Estimates for ideal, clean interfaces

We ran ML-r2SCAN+rVV10 on Fm-3m LaTe(100) on P63mc BeO(11-20) (remark: this method failed a lab check: work of separation) and found that its interfacial work of separation is 0.54 J/m2.
We ran ML-r2SCAN+rVV10 on Pm-3m TbHg(111) on Pnma YAlO3(110) (remark: this method failed a lab check: work of separation) and found that its interfacial work of separation is 1.89 J/m2.
When orthorhombic SrSi6N8(100) with a NaCl-type ThP(100) overlayer is calculated with ML-r2SCAN+rVV10 (remark: this method failed a lab check: work of separation), the interfacial work of separation is 1.64 J/m2.
When tetragonal CuGaSe2(101) with a body-centered cubic Nb(110) overlayer is calculated with ML-r2SCAN+rVV10 (remark: this method failed a lab check: work of separation), the interfacial work of separation is 2.45 J/m2.